Properties predicted by machine learning for materials that may not exist (not first-principles results).

| Formula | Symmetry | Theory | Resistivity times mean free path [×10⁻¹⁶ Ω m²] |
|---|---|---|---|
| Ti3Rh2Pt2 | C2/m | ML-DFT-r2SCAN | 16.9 |
| Ca8Pd2Pt | Cm | ML-DFT-r2SCAN | 32.1 |